crystal & space group & functional & Θ$_{D}$ from the first moment of the phonon DOS [K] \\
\hline
nickel platinum selenide (NiPt$_{3}$Se$_{8}$) & R-3m & ML-r2SCAN+rVV10 & 326 \\
Ba1 Ir1 O6 Sb1 & P312 & ML-r2SCAN & 671 \\
zirconium palladium oxide (ZrPd$_{2}$O$_{6}$) & P-31m & ML-r2SCAN+rVV10 & 753 \\
potassium scandium sulfide (KScS$_{2}$) & R-3m & ML-r2SCAN+rVV10 & 384 \\
FeV(PO4)2Br2 & P-1 & ML-r2SCAN+U & 829 \\
Gd3AlO6 & Cmc21 & ML-r2SCAN & 654 \\
lutetium hafnium fluoride (LuHf$_{2}$F$_{11}$) & Ibam & ML-r2SCAN & 533 \\
lanthanum aluminum tin oxide (La$_{3}$Al$_{5}$SnO$_{14}$) & P321 & ML-r2SCAN & 780 \\